Calculated results with some random noise added

crystal	symmetry	case	theory	remark	result
α-quartz SiO2	No. 154	germanium hopping between interstitial positions, q=+2	approximate r2SCAN	-	migration energy (Em) parallel to [0 0 1] 0.16 eV
Si2N2O	Cmc21	C on N's site next to P on Si's site	approximate HSE06	-	complex binding energy ((C_N-P_Si)^{•} from C_N^{×} + P_Si^{•}, positive = bound) 0.44 eV
GaAs	-	vacancy-mediated boron diffusion on the gallium sublattice, q=-3	approximate HSE06	-	Em (3D) 3.42 eV
ZnO	-	(Sn_Zn + V_Zn) complex	approximate HSE06	-	complex binding energy ((Sn_Zn-V_Zn)^{×} from Sn_Zn^{••} + V_Zn′′, positive = bound) 2.15 eV
ordered ferroelectric HfZrO4	No. 7	helium hopping between interstitial positions, q=0	approximate r2SCAN	-	(0 1 0) in-plane migration barrier 1.19 eV
AlN	-	Fe_Al center	approximate HSE06	-	acceptor level (0/-) below Ec 2.56 eV
monoclinic HfO2	-	(Ca_Hf + Si_Hf) complex	approximate HSE06	-	complex binding energy ((Ca_Hf-Si_Hf)′′ from Ca_Hf′′ + Si_Hf^{×}, positive = bound) 0.58 eV
anatase TiO2	No. 141	(Nb_Ti + V_O) complex	approximate HSE06	-	complex binding energy ((Nb_Ti-V_O)^{•••} from Nb_Ti^{•} + V_O^{••}, positive = bound) -0.74 eV
GaN	-	(Li_Ga + Mn_Ga) complex	approximate HSE06	-	donor level (+/0) above Ev 0.67 eV
zinc-blende ZnS	No. 216	tantalum hopping between interstitial positions, q=+2, unpaired electrons: 3	approximate r2SCAN	If the spin changes on the way, to 1 unpaired electrons, the barrier in r2SCAN could be as low as 1.21 eV; If the spin changes on the way, to 1 unpaired electrons, the barrier in HSE06 could be as low as 1.48 eV	Em (3D) 1.67 eV
InGaZnO4	No. 10	(Sn_In + V_Zn) complex, alloy with ordered site occupancy	approximate HSE06	the host may rearrange around Sn_In–v_Zn(+1); Sn_In–v_Zn can rearrange into a lower defect; the host may rearrange around v_Zn(0)	complex binding energy ((Sn_In-V_Zn)^{•} from Sn_In^{•} + V_Zn^{×}, positive = bound) 0.19 eV
Si	-	(Pt_Si + Li_i) complex	approximate HSE06	-	donor level (+/0) above Ev -0.12 eV
α-Al2O3	R-3c	Zn on Al's site next to Zr on Al's site	approximate HSE06	-	complex binding energy ((Zn_Al-Zr_Al)^{••} from Zn_Al^{•} + Zr_Al^{•}, positive = bound) -0.29 eV
cubic Y2O3	No. 206	(F_O + V_Y) complex	approximate HSE06	the host may rearrange around F_O–v_Y(+2); the host may rearrange around v_Y(+2); a lower state of v_Y(+2) may be missing	complex binding energy (Fermi level at the host's own trapped hole's level, positive = bound) -0.07 eV
SiGe	F-43m	Zr migration by the interstitial mechanism, ordered zinc-blende, charge 0, unpaired electrons: 2	approximate HSE06	-	Em (3D) 2.34 eV
4H-SiC	P63mc	As on Si's site next to Be on Si's site	approximate HSE06	-	complex binding energy ((As_Si-Be_Si)′ from As_Si^{•} + Be_Si′′, positive = bound) 0.93 eV